{"formula": "Hf6AgSb2 (hafnium silver antimonide)", "sg": "P-62m, no. 189", "xc": "ML-DFT-r2SCAN", "interband ε2 (2 eV)": 21.1}
{"formula": "YGaGe2 (yttrium gallium germanide)", "sg": "I4/mmm, no. 139", "xc": "ML-DFT-r2SCAN", "interband ε2 (2 eV)": 30.4}
{"formula": "Ba4Fe3InO12 (barium iron indium oxide)", "sg": "Im-3m, no. 229", "xc": "ML-r2SCAN+U", "interband ε2 (2 eV)": 3.23}
{"formula": "Co2NbSi (cobalt niobium silicide)", "sg": "Cmcm, no. 63", "xc": "ML-DFT-r2SCAN", "interband ε2 (2 eV)": 28.9}
{"formula": "Ag4BiMg", "sg": "Fmmm", "xc": "ML-DFT-r2SCAN", "interband ε2 (2 eV)": 18.5}
{"formula": "Sc2SnP6", "sg": "C2/m", "xc": "ML-r2SCAN+rVV10", "interband ε2 (2 eV)": 14.3}
{"formula": "intermetallic Ru4Zn", "sg": "I4/m, no. 87", "xc": "ML-DFT-r2SCAN", "interband ε2 (2 eV)": 50.7}
{"formula": "Au3Sn7", "sg": "C2/m", "xc": "ML-DFT-r2SCAN", "interband ε2 (2 eV)": 26.2}
{"formula": "intermetallic Y4Rh2Pd", "sg": "R-3m, no. 166", "xc": "ML-DFT-r2SCAN", "interband ε2 (2 eV)": 13.9}
{"formula": "intermetallic Zr3Zn3Ru5Rh3", "sg": "P-3m1, no. 164", "xc": "ML-DFT-r2SCAN", "interband ε2 (2 eV)": 22.6}
{"formula": "intermetallic ScPtAgZr", "sg": "F-43m, no. 216", "xc": "ML-DFT-r2SCAN", "interband ε2 (2 eV)": 8.6}
{"formula": "intermetallic Zn2Ni3Ga", "sg": "P63/mmc, no. 194", "xc": "ML-DFT-r2SCAN", "interband ε2 (2 eV)": 11.9}
{"formula": "intermetallic Pt2GaSn", "sg": "P4/mmm, no. 123", "xc": "ML-DFT-r2SCAN", "interband ε2 (2 eV)": 17.8}
{"formula": "intermetallic Ca12Y3Ni6Bi4", "sg": "Amm2, no. 38", "xc": "ML-DFT-r2SCAN", "interband ε2 (2 eV)": 14.6}
{"formula": "intermetallic Hf2NiPt", "sg": "Amm2, no. 38", "xc": "ML-DFT-r2SCAN", "interband ε2 (2 eV)": 19.4}
{"formula": "Ru7Rh10", "sg": "I4/mmm", "xc": "ML-DFT-r2SCAN", "interband ε2 (2 eV)": 37.5}
{"formula": "CaVGe (calcium vanadium germanide)", "sg": "P4/nmm, no. 129", "xc": "ML-DFT-r2SCAN", "interband ε2 (2 eV)": 17.1}
{"formula": "Sc12Hf12Ge4As16N3", "sg": "Fm-3m, no. 225", "xc": "ML-DFT-r2SCAN", "interband ε2 (2 eV)": 12.4}
{"formula": "Sb3Ga3Ge2", "sg": "Cmcm, no. 63", "xc": "ML-DFT-r2SCAN", "interband ε2 (2 eV)": 20.1}
{"formula": "Th2TiC2Se2", "sg": "I4/mmm", "xc": "ML-DFT-r2SCAN", "interband ε2 (2 eV)": 8.3}
{"formula": "FeY4Se2S", "sg": "P2/m, no. 10", "xc": "ML-DFT-r2SCAN", "interband ε2 (2 eV)": 8.4}
{"formula": "BiLa4Se2Te", "sg": "Imma, no. 74", "xc": "ML-r2SCAN+rVV10", "interband ε2 (2 eV)": 4.18}
{"formula": "Zn9AgSb2 (zinc silver antimonide)", "sg": "C2/m, no. 12", "xc": "ML-DFT-r2SCAN", "interband ε2 (2 eV)": 28.8}
{"formula": "intermetallic YGa2PtPb2", "sg": "P21/m, no. 11", "xc": "ML-DFT-r2SCAN", "interband ε2 (2 eV)": 25.1}
{"formula": "intermetallic Sc4Pd2Ag5", "sg": "R-3m, no. 166", "xc": "ML-DFT-r2SCAN", "interband ε2 (2 eV)": 10.3}
{"formula": "intermetallic BiGa6Al", "sg": "P4/mmm, no. 123", "xc": "ML-DFT-r2SCAN", "interband ε2 (2 eV)": 25.6}
{"formula": "Sc3Ti12Pd7S32 (scandium titanium palladium sulfide)", "sg": "P-62m, no. 189", "xc": "ML-DFT-r2SCAN", "interband ε2 (2 eV)": 11.0}
{"formula": "Hf4GeC2As", "sg": "P-6m2, no. 187", "xc": "ML-DFT-r2SCAN", "interband ε2 (2 eV)": 17.6}
{"formula": "Zr2GeBi3", "sg": "Cm, no. 8", "xc": "ML-DFT-r2SCAN", "interband ε2 (2 eV)": 27.5}
{"formula": "Th3Se3S", "sg": "Cmcm, no. 63", "xc": "ML-r2SCAN+rVV10", "interband ε2 (2 eV)": 4.01}
{"formula": "Mn10Si8N3", "sg": "P-62m, no. 189", "xc": "ML-DFT-r2SCAN", "interband ε2 (2 eV)": 19.3}
{"formula": "YRh4Si6 (yttrium rhodium silicide)", "sg": "I-42m, no. 121", "xc": "ML-DFT-r2SCAN", "interband ε2 (2 eV)": 12.8}